The ML-estimated bulk modulus of LiH3I2O7 lies near 36.2 gigapascals.

The ML-estimated refractive index of Zn0.986S0.6418Se0.1132P0.259 lies near 2.46.